Surrogate-model predictions

ML-r2SCAN+rVV10 predicts that Pm-3m ThRh3(110) on Immm Nb3B4(001) has a work of separation W_sep of 5.17 J m⁻². ML-r2SCAN+rVV10 predicts that P63/mmc Zr(0001) on P63/mmc Ti(0001) has a work of separation W_sep of 3.9 J m⁻². ML-r2SCAN+rVV10 gives NaI(110) deposited on MgF2(110) a work of separation W_sep of 0.73 J m⁻². ML-r2SCAN+rVV10 predicts that Fm-3m Co2MnSi(110) on Pm-3m ErMg(110) has a work of separation W_sep of 3.22 J m⁻². ML-r2SCAN+rVV10 predicts that I4/mmm HfH2(101) on P4/mbm Ta3B2(110) has a work of separation W_sep of 3.88 J m⁻². ML-r2SCAN+rVV10 predicts that ScSb(100) deposited on PtTe2(0001) has a work of separation W_sep of 0.46 J m⁻². ML-r2SCAN+rVV10 predicts that Sr2Nb2O7(010) deposited on cubic SrZrO3(100) has a work of separation W_sep of 1.15 J m⁻². ML-r2SCAN+rVV10 gives Pm-3m TmAu(110) on Pnma LaLuO3(001) (remark: this method failed a lab check: work of separation) a work of separation W_sep of 1.96 J m⁻².